Note: every value here is a machine-learned estimate of the named method's result; none was calculated or measured. Some random noise has been added.

System: a complex of a single Hf atom replacing Ge and an interstitial Zn atom at nearest-neighbour separation in SiGe (F-43m); functional: ML-HSE06; neutral binding energy (referenced to the two isolated neutral defects, positive if pairing is favoured): about 1.01 eV.
The ML-HSE06 prediction for the defect-pair binding energy of an extra W atom between lattice sites and interstitial N in adjacent positions in the silicon lattice (remark: all defects neutral) is 1.8 eV.
In this work, the interstitial trapping energy (energy before capture minus energy after, neutral charge states throughout) for the vacancy-centred Be3V cluster in Ge after capturing an interstitial Au atom at the ML-HSE06 level is 4.2 eV.
Turning to a monovacancy with two B and two Zn substituted in its first shell in silicon, the ML-HSE06 total binding energy (energy released on assembling the neutral cluster from isolated neutral defects) amounts to about 4.7 eV.
Method: ML-HSE06; property: neutral-state binding energy; structure: SiGe with one C atom in place of a host Ge atom sitting right next to Co on the Ge sublattice; value: -0.2 eV.
For the pairing energy (isolated neutral defects minus neutral pair, positive if bound) of a pair of adjacent defects in SiGe (F-43m) comprising a single Cr atom replacing Ge and vanadium substituting for Si, ML-HSE06 yields 2.6 eV.
The short answer is that the ML-HSE06 binding energy (neutral pair relative to its separate neutral parts, positive if bound) for the nearest-neighbour pair of Ru at an interstitial site and a single Al atom replacing Si in SiGe is 1.8 eV.
Evaluating the pair binding energy for the first-neighbour pair formed by the vanadium interstitial and Y on a host lattice site in silicon (remark: all defects neutral) with ML-HSE06 gives 2.1 eV.
At the ML-HSE06 level, the pairwise binding energy for SiGe containing Co at an interstitial site and N occupying one Ge site as nearest neighbours (remark: all defects neutral) is 2.16 eV.
The table lists the ML-HSE06 neutral-interstitial binding energy for the defect in Si made by adding interstitial Cr to a single AlV defect as 2.01 eV.
In the case of a pair of adjacent defects in Ge comprising an extra Fe atom between lattice sites and interstitial Fe, the binding energy (drop in energy from two distant neutral defects to one neutral pair) from ML-HSE06 is 1.5 eV.
